Estimates for ideal, clean interfaces

ML-r2SCAN+rVV10 run on tetragonal CuAl2(110)/orthorhombic Co2Si(101) interface finished: work of separation = 4.16 J/m²